{"compound": "BiAu2Te2", "space_group": "P63/mmc, #194", "method": "ML-r2SCAN meta-GGA", "estimated band-gap energy [eV]": 0.00}
{"compound": "CdB5O7F3", "space_group": "C2/c", "method": "ML-HSE06 hybrid DFT", "estimated band-gap energy [eV]": 7.17}
{"compound": "DyPt5S", "space_group": "P4/mmm, #123", "system": "(102) surface", "method": "ML-r2SCAN meta-GGA", "workfunction [eV]": 4.74}
{"compound": "BaPbFeNbO6", "space_group": "Aem2, #39", "method": "ML-r2SCAN+U", "K_0 [GPa]": 127}
{"compound": "In3AlO6", "space_group": "R-3, #148", "system": "N_O", "method": "ML-r2SCAN with HSE06 band edges", "remark": "further charges may be stable", "trap level E_t − E_v (1+/0) [eV]": 1.20}
{"compound": "Sr2CaRe3Bi3O18", "space_group": "P-1, #2", "method": "ML-r2SCAN meta-GGA", "hole eff. mass [m₀]": 2.82}
{"compound": "germanium selenide", "space_group": "Pnma, #62", "method": "ML-r2SCAN+rVV10", "Tr(κ_L)/3 of the isotopically pure material at room temperature (BTE, r2SCAN functional) [W m⁻¹ K⁻¹]": 4.5}
{"compound": "Cu2ZnGeSe4 (001) with a TaN (10-10) [P-62m] overlayer", "method": "ML-r2SCAN+rVV10 with HSE06 band edges", "remark": "this method failed a lab check", "n-SBH [eV]": 0.20}